At the ML-r²SCAN level, triclinic Ca6Zr2Tl2O11 (P-1) shows a bulk modulus B_0 of 89 GPa.
At the ML-r²SCAN level, tetragonal LaYCuZn (P4mm) shows a bulk modulus B_0 of 60 GPa.
According to ML-r2SCAN+rVV10, rhombohedral Ge4TeS2 (R-3m) has a bulk modulus B_0 of 41 GPa.
At the ML-r2SCAN+rVV10 level, tetragonal Li9Sc2Ag6Pd (P4/mmm) shows a bulk modulus B_0 of 48 GPa.
According to ML-r2SCAN+rVV10, K5Ge9SbO10F8 (Pna21) has a bulk modulus B_0 of 26 GPa.
According to ML-r2SCAN+rVV10, monoclinic Sr2Zn2Se2S (C2/m) has a bulk modulus B_0 of 49 GPa.
According to ML-r2SCAN+U, ludwigite-type Ni2AlO2(BO3) has a bulk modulus B_0 of 200 GPa.
At the ML-r²SCAN level, trigonal Ba2AlSn2F11 (P32) shows a bulk modulus B_0 of 35 GPa.